Formula; Symmetry; System; Method; Remark; Result
tetragonal Cd3BeTe4; I-42m, No. 121; Be diffusion via vacancies, ion charge: 2, path: the easiest; ML-r²SCAN on a learned potential's paths; -; activation barrier for hopping 1.5 eV
Zn3GaAlSe6; R3; N on Se's site; ML-r²SCAN with HSE06 band edges; further charges may be stable; (0/-1) acceptor level above the valence band 0.4 eV
orthorhombic BaLaAu10; Pmmm, No. 47; -; ML-r2SCAN meta-GGA; -; E_f -0.5 eV/atom
crystalline Hf3MoC4 on amorphous ZrO2; -; -; ML-r2SCAN meta-GGA; a learned potential made the glass; rigid work of separation 2.2 J m⁻²